ML-r2SCAN predicts that TiB$_{12}$ in Fm$\bar{3}$m has a reflectance (633 nm) of 34.9 %.

ML-r2SCAN predicts that Ag$_{8}$Mn in Immm has a reflectance (633 nm) of 84.6 %.